Within ML-r²SCAN, Cs2HfF6 (space group P-3m1) is found to have a mean vibrational frequency of 203 1/cm. Within ML-r²SCAN, La$_3$Sr$_2$B$_4$O$_9$ (space group Cmcm, no. 63) is found to have a mean vibrational frequency of 430 1/cm.